These calculated values have been blurred a little, so none is exact

- A-type lanthana, N_O–Y_La: approximate HSE06 binding energy (positive if they attract) (N_O(0) + Y_La(0) → N_O–Y_La(0)) -0.04 eV
- ordered zinc blende GeSi, Cr_i migration, singly positive, unpaired electrons: 5: approximate HSE06 migration barrier (in all three dimensions) 0.35 eV